Estimated by a model fitted to DFT

ML-r2SCAN+rVV10 gives Pm-3m CsPbF3(100) on I41/a BaWO4(112) a work of separation of 0.51 J m⁻².